Surrogate-model predictions

F-43m TmNiSb(110) on Cmcm Ta3N5(023) by surrogate r²SCAN+rVV10 → ideal work of separation (W$_{sep}$) 1.83 J/m2
Pt$_{2}$Ge(11-21) (P-62m)/InTe(110) (Fm-3m) junction by surrogate r²SCAN+rVV10 → ideal work of separation (W$_{sep}$) 1.37 J/m2
P63/mmc Be(0001) on R-3m CdCl2(0001) by surrogate r²SCAN+rVV10 (remark: this method failed a lab check: work of separation) → ideal work of separation (W$_{sep}$) 0.14 J/m2
Ta$_{2}$GaC(0001) (P6$_{3}$/mmc)/Co$_{2}$MnSi(111) (Fm-3m) junction by surrogate r²SCAN+rVV10 → ideal work of separation (W$_{sep}$) 4.99 J/m2
Pd$_{13}$Te$_{3}$(100) (Fd-3m)/CaSe(100) (Fm-3m) junction by surrogate r²SCAN+rVV10 (remark: this method failed a lab check: work of separation) → ideal work of separation (W$_{sep}$) 1.31 J/m2
CuNbO$_{3}$(110) (C2/m)/AlTaO$_{4}$(010) (Pbcn) junction by surrogate r²SCAN+rVV10 → ideal work of separation (W$_{sep}$) 1.6 J/m2
RuAl(110) (Pm-3m)/K$_{3}$OI(110) (Pm-3m) junction by surrogate r²SCAN+rVV10 (remark: this method failed a lab check: work of separation) → ideal work of separation (W$_{sep}$) 0.46 J/m2
YGe(010) (Cmcm)/Al$_{2}$O$_{3}$(0001) (R-3c) junction by surrogate r²SCAN+rVV10 (remark: this method failed a lab check: work of separation) → ideal work of separation (W$_{sep}$) 1.9 J/m2
AlTi$_{4}$N$_{3}$(0001) (P6$_{3}$/mmc)/Mo$_{2}$N(100) (I4$_{1}$/amd) junction by surrogate r²SCAN+rVV10 → ideal work of separation (W$_{sep}$) 4.81 J/m2
Fm-3m Li2S(110) on Pnma GdScO3(100) by surrogate r²SCAN+rVV10 → ideal work of separation (W$_{sep}$) 1.24 J/m2
MoTe$_{2}$(0001) (P6$_{3}$/mmc)/Ba$_{2}$SnO$_{4}$(001) (I4/mmm) junction by surrogate r²SCAN+rVV10 → ideal work of separation (W$_{sep}$) 0.37 J/m2
Tm(0001) (P6$_{3}$/mmc)/BaCl$_{2}$(001) (Pnma) junction by surrogate r²SCAN+rVV10 (remark: this method failed a lab check: work of separation) → ideal work of separation (W$_{sep}$) 0.83 J/m2
AuSn(0001) (P6$_{3}$/mmc)/ZrSe$_{2}$(0001) (P-3m1) junction by surrogate r²SCAN+rVV10 (remark: this method failed a lab check: work of separation) → ideal work of separation (W$_{sep}$) 0.58 J/m2
P63/mcm Ta5N6(10-10) on P63/mmc Ti2AlN(0001) by surrogate r²SCAN+rVV10 → ideal work of separation (W$_{sep}$) 4.6 J/m2
Ir$_{2}$Si(010) (Pnma)/Cu$_{3}$Au(110) (Pm-3m) junction by surrogate r²SCAN+rVV10 → ideal work of separation (W$_{sep}$) 3.56 J/m2
I4/mcm AgAuF4(100) on I-42d CaGeN2(001) by surrogate r²SCAN+rVV10 → ideal work of separation (W$_{sep}$) 2.2 J/m2
MoTe$_{2}$(0001) (P6$_{3}$/mmc)/LiC(011) (Immm) junction by surrogate r²SCAN+rVV10 → ideal work of separation (W$_{sep}$) 0.31 J/m2
HfSi$_{2}$(021) (Cmcm)/Pt$_{2}$Si(112) (I4/mmm) junction by surrogate r²SCAN+rVV10 → ideal work of separation (W$_{sep}$) 2.84 J/m2
Fm-3m HoS(100) on Fm-3m Pd(110) by surrogate r²SCAN+rVV10 → ideal work of separation (W$_{sep}$) 3.02 J/m2
TaRu(101) (P4/mmm)/Mg$_{2}$Ge(110) (Fm-3m) junction by surrogate r²SCAN+rVV10 (remark: this method failed a lab check: work of separation) → ideal work of separation (W$_{sep}$) 3 J/m2
Cu$_{3}$NbSe$_{4}$(100) (P-43m)/XeF$_{2}$(101) (I4/mmm) junction by surrogate r²SCAN+rVV10 → ideal work of separation (W$_{sep}$) 0.42 J/m2
Sb$_{2}$Te(0001) (P-3m1)/NbRu(110) (P4/mmm) junction by surrogate r²SCAN+rVV10 → ideal work of separation (W$_{sep}$) 2.13 J/m2
Ga$_{4}$GeO$_{8}$(20-1) (C2/m)/AlSb(111)B (F-43m) junction by surrogate r²SCAN+rVV10 → ideal work of separation (W$_{sep}$) 0.92 J/m2
I4/mmm Pt2Si(100) on Pbcn Rh2S3(100) by surrogate r²SCAN+rVV10 (remark: this method failed a lab check: work of separation) → ideal work of separation (W$_{sep}$) 1.66 J/m2